{"formula": "CsGa3Cl8 (cesium gallium chloride)", "sg": "C2/m", "xc": "ML-r2SCAN", "r2SCAN gap without the coupling [eV]": 4.24}